Estimates, from a fitted model

For each compound: ML-estimated formation enthalpy [eV/at.]; ML-estimated atomic volume [Å³]
U0.7Ti2.3O6 | -3.38, 11.6
U2Mn (Pnma, #62) | -0.06, 18.1
ThS3 | -1.76, 23
Ac2Fe21Pt18 | -0.31, 14.9
Pm-3m ThNi3 | -0.39, 15.4
UTaCo2 | -0.24, 15.4
Cu3K19NO23U3 | -2.07, 18.0
ThIn2 | -0.42, 27